Surrogate-model predictions

A nearest-neighbor pair of a Sn_C substitution and carbon substituting for silicon in 3C-SiC [F-43m] was studied in ML-HSE06, where its association energy for C_Si(0) + Sn_C(+2) → C_Si–Sn_C(+2) equals 2.29 eV.
Within ML-HSE06, Zr on Hf's site next to interstitial H in baddeleyite-type HfO2 is found to have a binding energy (positive if they attract) (Fermi level at the host's own trapped hole's level) of 0.01 eV.